{"formula": "a-SiO2/a-HfO2 heterostructure with a ternary oxide interlayer of 75 cation% Zr and 25 cation% Dy", "xc": "ML-r2SCAN meta-GGA", "remark": "a learned potential made the glass; this method failed a lab check; the HfO2 is largely crystalline", "Vth shift [V]": -0.16}
{"formula": "amorphous SiO2/HfO2 with an oxide layer of 50% Ag and 50% Dy", "xc": "ML-r2SCAN meta-GGA", "remark": "a learned potential made the glass; this method failed a lab check; the HfO2 is largely crystalline", "Vth shift [V]": -0.83}
{"formula": "a-SiO2/a-HfO2 heterostructure with a ternary oxide interlayer of 50 cation% Bi and 50 cation% V", "xc": "ML-r2SCAN meta-GGA", "remark": "a learned potential made the glass; this method failed a lab check; the HfO2 is largely crystalline", "Vth shift [V]": -0.46}
{"formula": "a-SiO2/a-HfO2 heterostructure with a ternary oxide interlayer of 50 cation% Gd and 50 cation% Y", "xc": "ML-r2SCAN meta-GGA", "remark": "a learned potential made the glass; this method failed a lab check; the HfO2 is largely crystalline", "Vth shift [V]": -0.43}
{"formula": "a-SiO2/a-HfO2 (Sr oxide layer, 10.9×10¹⁴ cations cm⁻²)", "xc": "ML-r2SCAN meta-GGA", "remark": "a learned potential made the glass; this method failed a lab check; the HfO2 is largely crystalline", "Vth shift [V]": -1.15}
{"formula": "a-SiO2/a-HfO2 heterostructure with a ternary oxide interlayer of 50 cation% Ga and 50 cation% Ca", "xc": "ML-r2SCAN meta-GGA", "remark": "a learned potential made the glass; this method failed a lab check; the HfO2 is largely crystalline", "Vth shift [V]": -0.45}
{"formula": "a-SiO2/a-HfO2 heterostructure with a ternary oxide interlayer of 50 cation% Tb and 50 cation% Sn", "xc": "ML-r2SCAN meta-GGA", "remark": "a learned potential made the glass; this method failed a lab check; the HfO2 is largely crystalline", "Vth shift [V]": -0.22}
{"formula": "a-SiO2/a-HfO2 heterostructure with a ternary oxide interlayer of 50 cation% V and 50 cation% Nb", "xc": "ML-r2SCAN meta-GGA", "remark": "a learned potential made the glass; this method failed a lab check; the HfO2 is largely crystalline", "Vth shift [V]": -0.27}
{"formula": "a-SiO2/a-HfO2 (Ni oxide layer, 10.9×10¹⁴ cations cm⁻²)", "xc": "ML-r2SCAN meta-GGA", "remark": "a learned potential made the glass; this method failed a lab check; the HfO2 is largely crystalline", "Vth shift [V]": -0.44}
{"formula": "a-SiO2/a-HfO2 heterostructure with a ternary oxide interlayer of 75 cation% As and 25 cation% Ta", "xc": "ML-r2SCAN meta-GGA", "remark": "a learned potential made the glass; this method failed a lab check; the HfO2 is largely crystalline", "Vth shift [V]": -0.51}
{"formula": "a-SiO2/a-HfO2 heterostructure with a ternary oxide interlayer of 50 cation% Po and 50 cation% Ra", "xc": "ML-r2SCAN meta-GGA", "remark": "a learned potential made the glass; this method failed a lab check; the HfO2 is largely crystalline", "Vth shift [V]": -1.32}
{"formula": "a-SiO2/a-HfO2 heterostructure with a ternary oxide interlayer of 50 cation% Ba and 50 cation% Sn", "xc": "ML-r2SCAN meta-GGA", "remark": "a learned potential made the glass; this method failed a lab check; the HfO2 is largely crystalline", "Vth shift [V]": -0.80}